Machine-learning estimates, not calculations

Mn substituting for Al adjacent to a vacancy on the N sublattice in wurtzite AlN (space group P63mc) was studied in ML-predicted HSE06, where its pair binding energy (Mn_Al(+1) + v_N(+2) → Mn_Al–v_N(+3)) equals 0.35 eV. Within ML-predicted HSE06, the Cu_Ga-Y_Ga complex in zinc-blende GaAs is found to have a binding energy for all-neutral constituents of 0.14 eV. Within ML-HSE06, a complex of a Si atom occupying a Ga site and a V_Ga vacancy in wurtzite GaN (space group P63mc) is found to have a Fermi-level-dependent binding energy at the valence band's top of -0.3 eV. The first-neighbour pair formed by the F interstitial and a vacant Zr site in monoclinic ZrO2 (space group P21/c) was studied in ML-predicted HSE06, where its binding energy (positive if they attract) (between neutral defects) equals 0.59 eV. Within ML-predicted HSE06, the Be interstitial in the first coordination shell of Lu at a site normally held by Ga in monoclinic Ga2O3 is found to have a binding energy when E_F lies at the host's own trapped hole's level of 0.06 eV. Within ML-HSE06, a nearest-neighbor pair of aluminum in place of one zirconium atom and silver replacing a zirconium atom in HfZrO4 (space group Pc) (an ordered alloy) is found to have a binding energy (positive if they attract) (Fermi level at the conduction band's bottom) of -0.01 eV. Pt occupying one Si site and one H atom in an interstitial position on neighbouring sites in zinc-blende SiGe (an ordered alloy) was studied in surrogate HSE06, where its energy lowering upon pairing, Pt_Si(-1) + H_i(-1) → Pt_Si–H_i(-2) equals 0.45 eV. A nearest-neighbor pair of zirconium in place of one zinc atom and gallium at an oxygen site in wurtzite ZnO was studied in ML-estimated HSE06, where its binding energy (attraction positive) for Ga_O(-1) + Zr_Zn(+2) → Ga_O–Zr_Zn(+1) equals 1.5 eV. Sn at a Si site next to a Si atom at an interstitial site in beta-Si3N4 was studied in ML-estimated HSE06, where its binding energy at E_F = the valence band's top equals 0.27 eV. A nearest-neighbor pair of an oxygen vacancy and copper on the lanthanum site in hexagonal La2O3 was studied in ML-HSE06, where its association energy for Cu_La(-2) + v_O(-2) → Cu_La–v_O(-4) equals 0.66 eV. A nearest-neighbor pair of a chromium atom at an interstitial site and a gallium atom occupying a silicon site in 4H-SiC (space group P63mc) was studied in surrogate HSE06, where its binding energy in the neutral charge state equals 3.04 eV. The Ti_Ga-Be_i complex in InGaZnO4 (space group P2/m) (an ordered alloy) was studied in ML-HSE06, where its complex binding energy for total charge +3 equals -0.69 eV. Within ML-estimated HSE06, the Cd_Ge-Na_Ge complex in rutile GeO2 (space group P42/mnm) is found to have a stabilization energy of the pair in Cd_Ge(-2) + Na_Ge(-2) → Cd_Ge–Na_Ge(-4) of -0.95 eV. A single Ga atom replacing Zn next to a single In atom replacing Zn in zinc-blende ZnSe (space group F-43m) was studied in ML-estimated HSE06, where its fixed-charge binding energy for Ga_Zn(+1) + In_Zn(+1) → Ga_Zn–In_Zn(+2) equals -0.24 eV. Within ML-predicted HSE06, Cl on the F sublattice in the first coordination shell of substitutional Mg on the Ca site in CaF2 (space group Fm-3m) is found to have a binding energy (positive if they attract) (Cl_F(+2) + Mg_Ca(0) → Cl_F–Mg_Ca(+2)) of 0.82 eV. Be on In's site next to C on P's site in zinc-blende InP (space group F-43m) was studied in estimated HSE06, where its association energy for Be_In(-1) + C_P(-1) → Be_In–C_P(-2) equals -0.63 eV.